Estimated by a model fitted to DFT

ML-estimated r²SCAN run on zircon-type ZrSiO4, interstitial N diffusion, charge state -1 finished: migration barrier = 1.29 eV
ML-estimated r²SCAN run on ZnS [F-43m], Al migration by the interstitial mechanism, zinc-blende, charge +1 finished: migration barrier = 1.1 eV
estimated HSE06 run on β-silicon nitride, pair made of substitutional Mg on the Si site and substitutional P on the N site finished: association energy (positive if bound) for E_F at the VBM = 5.98 eV
ML-estimated HSE06 run on monoclinic hafnium oxide [P21/c], pair made of substitutional Si on the Hf site and a Mn interstitial defect (remark: shallow levels aren't counted) finished: transition level (4+/5+) above E_v = 0.54 eV